{"formula": "triclinic V2MnK2H6O10", "sg": "P-1, triclinic", "xc": "ML-r²SCAN+rVV10", "formation energy [eV/atom]": -1.83}
{"formula": "triclinic Fe3Hf12Ba2O29", "sg": "P1, triclinic", "xc": "ML-DFT-r2SCAN", "formation energy [eV/atom]": -3.39}
{"formula": "monoclinic GaSc3Hf6K3N13", "sg": "C2, monoclinic", "xc": "ML-DFT-r2SCAN", "formation energy [eV/atom]": -1.62}
{"formula": "rhombohedral FeZr2LiGeO7", "sg": "R-3, rhombohedral", "xc": "ML-DFT-r2SCAN", "formation energy [eV/atom]": -2.58}
{"formula": "RbEuPdO3", "sg": "Imm2", "xc": "ML-DFT-r2SCAN", "formation energy [eV/atom]": -1.92}
{"formula": "orthorhombic Ga4CoGe", "sg": "P2221, orthorhombic", "xc": "ML-DFT-r2SCAN", "formation energy [eV/atom]": -0.05}
{"formula": "monoclinic SnIn4Mg", "sg": "C2/c, monoclinic", "xc": "ML-DFT-r2SCAN", "formation energy [eV/atom]": 0.02}
{"formula": "hexagonal CaAl9TiO18B", "sg": "P63/m, hexagonal", "xc": "ML-DFT-PBEsol", "formation energy [eV/atom]": -3.11}
{"formula": "orthorhombic ZnMgSi2C3", "sg": "Pna21, orthorhombic", "xc": "ML-DFT-r2SCAN", "formation energy [eV/atom]": -0.09}
{"formula": "rhombohedral Sr2CuSe", "sg": "R-3m, rhombohedral", "xc": "ML-DFT-r2SCAN", "formation energy [eV/atom]": -1.03}
{"formula": "trigonal Cd2SeS", "sg": "P3m1, trigonal", "xc": "ML-DFT-HSE06", "formation energy [eV/atom]": -0.76}
{"formula": "monoclinic Tl12H6HgCl2N2O2", "sg": "Cc, monoclinic", "xc": "ML-r²SCAN+rVV10", "formation energy [eV/atom]": -0.40}